Machine-learning estimates, not calculations

Calculations on Al on Hf's site next to Lu on Hf's site in m-HfO2 with ML-predicted HSE06 yield a binding energy (attraction positive) for Al_Hf(-1) + Lu_Hf(-1) → Al_Hf–Lu_Hf(-2) of -0.01 eV.
With ML-estimated HSE06, we obtain for Al on C's site next to interstitial O in 4H-SiC a neutral complex dissociation energy of 1.35 eV.
With ML-HSE06, we obtain for the Zr_Zn-V_Zn pair in wurtzite ZnO a binding energy, neutral complex from neutral partners of 5.47 eV.
With surrogate HSE06, we obtain for F on N's site next to Ti on Ga's site in wurtzite GaN (space group P63mc) a complex binding energy with E_F at the valence band's top of -1.1 eV.
With ML-estimated HSE06, we obtain for Sc on In's site next to interstitial F in bixbyite In2O3 (space group Ia-3) a binding energy (positive if they attract) (Sc_In(0) + F_i(0) → Sc_In–F_i(0)) of 0.42 eV.
Calculations on a Ge_C substitution next to interstitial Cu in diamond with ML-estimated HSE06 yield a stabilization energy of the pair in Ge_C(0) + Cu_i(+1) → Ge_C–Cu_i(+1) of -0.01 eV.
With ML-estimated HSE06, we obtain for the Mo_Ga-Sn_Ga pair in beta-Ga2O3 (space group C2/m) a complex binding energy with E_F at the host's own trapped hole's level of -1.07 eV.
Calculations on substitutional Sn on the Si sublattice next to Te on the O site in alpha-quartz SiO2 with ML-HSE06 yield a binding energy (positive if they attract) (Sn_Si(-1) + Te_O(0) → Sn_Si–Te_O(-1)) of 0.93 eV.